Values estimated by a neural network for possibly hypothetical materials (not first-principles results):

Formula; Method; Remark; n-type Schottky barrier height [eV]
hexagonal Zr(10-10) on an orthorhombic AgCuS(010) substrate; ML-r2SCAN+rVV10 with HSE06 band edges; this method failed a lab check; 0.38
Cmce Ga(001) on 4H SiC(10-10); ML-r2SCAN+rVV10 with HSE06 band edges; this method failed a lab check; 1.77
TiSi2(001) (Cmcm) on a monoclinic Ga2O3(100) substrate; ML-r2SCAN+rVV10 with HSE06 band edges; this method failed a lab check; 0.14
monoclinic Ni3Sn4(100) on a kesterite-type Cu2ZnSnS4(100) substrate; ML-r2SCAN+rVV10 with HSE06 band edges; this method failed a lab check; 0.58
monoclinic HfTe3(001) on a triclinic HfZrO4(101) [baddeleyite (-101)] substrate, coincidence cell 2; ML-r2SCAN+rVV10 with HSE06 band edges; this method failed a lab check; 3.27
orthorhombic Pt2Ge3(100) on an orthorhombic Ba2In2O5(100) substrate; ML-r2SCAN+rVV10 with HSE06 band edges; this method failed a lab check; 0.88
hexagonal Ti(0001) on a rhombohedral LaCuO2(01-12) substrate; ML-r2SCAN+rVV10 with HSE06 band edges; this method failed a lab check; 1.06
hexagonal MoP(10-10) on a TiO2(100) (P4_2/mnm) substrate; ML-r2SCAN+rVV10 with HSE06 band edges; this method failed a lab check; 0.54
face-centered cubic Pt(100) on an orthorhombic BiTaO4(010) substrate; ML-r2SCAN+rVV10 with HSE06 band edges; this method failed a lab check; 2.36
orthorhombic HfTe5(010) on a rhombohedral FeBO3(0001) substrate; ML-r2SCAN+rVV10 with HSE06 band edges; this method failed a lab check; 0.78
A15 W(110) on a cubic RuTe2(111) substrate, coincidence cell 3; ML-r2SCAN+rVV10 with HSE06 band edges; this method failed a lab check; -0.40
P63/mmc Ru(10-11) on Pm-3m ScF3(110); ML-r2SCAN+rVV10 with HSE06 band edges; this method failed a lab check; 2.65